These calculated values have been blurred a little, so none is exact

[approximate HSE06] sapphire (Al2O3), Cu interstitial (Cu_i): ε(2+/+) − E_v = 2.97 eV
[approximate HSE06] monoclinic HfO2 (P21/c), F–In defect pair (F_i–In_Hf) (remark: In_Hf–F_i(0) can rearrange into a lower defect; the host may rearrange around In_Hf–F_i(0); In_Hf–F_i can rearrange into a lower defect; the host may rearrange around F_i(0); F_i can rearrange into a lower defect): association energy for neutral defects (> 0 is attractive) = 2.08 eV
[approximate HSE06] wurtzite GaN (P63mc), C on Ga's site next to O on N's site: association energy for Fermi level at the conduction band minimum (> 0 is attractive) = 1.06 eV
[approximate HSE06] monoclinic ZrO2 (P21/c), Sc–C defect pair (ScZr–CO): association energy for neutral defects (> 0 is attractive) = 2.65 eV
[approximate HSE06] 4H-SiC (P63mc), Mg on Si's site next to interstitial O: acceptor ionization energy (0/−) = 0.88 eV
[approximate HSE06] HfZrO4 (Pc), W–La defect pair (WHf–LaZr), chemically ordered alloy: ε(−/2−) − E_v = 5.25 eV